Estimated by a model fitted to DFT

TiO₂(101) [I4₁/amd]/NaN₃(01-12) [R-3m] interface by estimated r2SCAN+rVV10 -> W_sep 0.61 J/m^2